Compound & Space group & System & Theory & Remark & Result \\
\hline
Pa-3 PtP$_2$(110)/C2/c Nb$_2$O$_5$(111) stack & - & - & ML-r2SCAN+rVV10 with HSE06 band edges & - & ΔE$_v$ (film relative to the substrate) 2.7 eV \\
BeTe(001) with a HfRh$_3$ overlayer & - & - & ML-r²SCAN & - & γ$_{int}$ 0.6 J m-2 \\
tetragonal Ge1 N1 Th1 & P4/nmm, no. 129 & - & ML-r2SCAN+rVV10, from the Fermi surface & - & ⟨ħω_p⟩ 4.9 eV \\
tetragonal Hf1 O4 Sr2 & P4$_2$/ncm, no. 138 & Ho replacing Hf & an ML model of the study of a defect (r2SCAN, against HSE06's band edges, with one trapped carrier's self-interaction removed) & further charges may be stable & ΔE$_f$ of the defect at midgap under optimal growth conditions for its formation 0.0 eV \\
hexagonal lanthanum hydroxide (La(OH)$_3$) & P6$_3$/m, no. 176 & (0001) slab, from the bulk band edges & ML-r²SCAN & - & E$_{vac}$ − E$_{VBM}$ 5.2 eV \\
Pt(111)/tugarinovite-type MoO$_2$(100) interface & - & - & ML-r2SCAN+rVV10 & this method failed a lab check & work of interfacial separation per unit area 1.7 J m-2 \\
Fm-3m SnTe(100)/Ima2 Ba$_2$In$_2$O$_5$(100) stack & - & - & ML-r2SCAN+rVV10 with HSE06 band edges & - & ΔE$_v$ (film relative to the substrate) 1.6 eV \\
cubic Au7 Ga1 & Fm-3m, no. 225 & - & ML-r²SCAN & - & bulk modulus B 145 GPa \\
orthorhombic Al1 Ga2 O12 V3 & Cmcm, no. 63 & - & ML-r²SCAN & without LO-TO splitting & ω$_{max}$(Γ) 1023 1/cm \\
tetragonal mercury gallium telluride (HgGa$_2$Te$_4$) & I422, no. 97 & - & ML-r2SCAN and r2SCAN+rVV10 & - & ε$_s$ 16 \\
P-6m2 ZrTe(10-10) on P2$_1$/c Mg$_3$P$_2$O$_8$(011) & - & - & ML-r2SCAN+rVV10 with HSE06 band edges & this method failed a lab check & φ$_{Bn}$ 3.2 eV \\
orthorhombic aluminum arsenate (AlAsO$_4$) & Cmmm, no. 65 & (170) slab & ML-r²SCAN & - & E$_{vac}$ − E$_{VBM}$ 8.0 eV \\